Machine-learning estimates, not calculations

formula & theory & work of separation per unit area [J/m^2] \\
\hline
orthorhombic Cr$_{3}$C$_{2}$ (101)/bct In (101) & ML-predicted r2SCAN+rVV10 & 2.2 \\